Estimates, from a fitted model

For each compound: ML-estimated effective electron mass [m₀]; ML-estimated fusion temperature [kelvin]; ML-estimated total thermal conductivity [W/(m K)]
Cd0.1Hg0.9Te | 0.0293 904 0.93
selane [Pbcm, #57] | 0.500 306 3.95
Rb6HgO4 | 0.57 889 1.00
Na2Se5Sn2 | 0.362 798 0.83
TaGa1.23Se0.75O2.25 | 0.63 1282 1.93
Sr3Al2Cd9N10 | 0.132 1465 3.47
Sc2GeI2 | 0.483 1392 2.08
NiH5P5O6 | 6.3 591 3.10